Machine-learning estimates, not calculations

* monoclinic ZrO2 in P21/c, Be on Zr's site next to Mg on Zr's site: estimated HSE06 E_bind (energy released on pairing) for Fermi energy at the conduction band edge -0.42 eV
* polar orthorhombic HfO2 in Pca2_1, no. 29, K–Y defect pair (K_Hf–Y_Hf): estimated HSE06 (remark: shallow levels aren't counted) (+/0) charge transition level above the VBM 0.69 eV
* rhombohedral LaAlO3 in R-3c, no. 167, In–Sr defect pair (In_Al–Sr_La): ML-estimated HSE06 E_bind (energy released on pairing) for In_Al^0 + Sr_La^0 -> (In_Al-Sr_La)^0 0.11 eV
* cubic InP in F-43m, no. 216, Al–F defect pair (Al_In–F_i): ML-HSE06 (remark: shallow levels aren't counted) (+/-) charge transition level above the VBM 0.41 eV
* 2H-WS2 in P6_3/mmc, no. 194, Se–vacancy defect pair (Se_S–V_W): surrogate HSE06 E_bind (energy released on pairing) for Fermi energy at the valence band edge 0.19 eV
* alpha-Al2O3 in R-3c, no. 167, La–Co defect pair (La_Al–Co_i): surrogate HSE06 (remark: shallow levels aren't counted) (+/0) charge transition level above the VBM 6.55 eV
* wurtzite GaN in P63mc, F on N's site next to a vacancy of N: estimated HSE06 (remark: shallow levels aren't counted) (+/0) charge transition level above the VBM 2.98 eV
* diamond cubic Si in Fd-3m, no. 227, Ag–Ag defect pair (Ag_Si–Ag_Si): ML-predicted HSE06 E_bind (energy released on pairing) for neutral pair from neutral constituents 1.71 eV